Machine-learning estimates, not calculations

Formula  Symmetry  Case  Method  Result
4H-silicon carbide  -  (P(Si)–V(Si)) defect complex  estimated HSE06  binding energy (positive if they attract) (between neutral defects) 2.51 eV
zinc-blende InP  F-43m  Zn on In's site next to interstitial C  estimated HSE06  binding energy (positive if they attract) (between neutral defects) 1.55 eV
corundum aluminium oxide  -  S hopping between interstitial positions, q=0  ML-r2SCAN  migration barrier 1.37 eV
monoclinic HfO2  P21/c  Mg on Hf's site next to Na on Hf's site  surrogate HSE06  binding energy (positive if they attract) (Mg_Hf(-2) + Na_Hf(-3) → Mg_Hf–Na_Hf(-5)) -1.1 eV